Zr3S4 (space group Pm-3m), (110) surface
functional: ML-r2SCAN+rVV10
surface energy σ: 0.86 J m-2

Mg2RhO4 (space group I4/mmm), (001) surface
functional: ML-r²SCAN
surface energy σ: 0.88 J m-2